Cu2CoSiSe4 [I-42m]
functional: ML-r²SCAN
electron mass parallel to the c-axis: 4 m₀

tetragonal Ti2PdAl8 [P4/mmm]
functional: ML-r²SCAN
DOS at the Fermi level (SOC included): 0.42 per eV per atom

Ca8Al2Cr3O20 [I41/amd]
functional: ML-r2SCAN+U
effective longitudinal optical phonon frequency: 54 meV

tetragonal AgAuHgGeSe4 [I-4]
functional: ML-r2SCAN+rVV10
vibrational free energy F_vib at T = 200 K: -20 meV per atom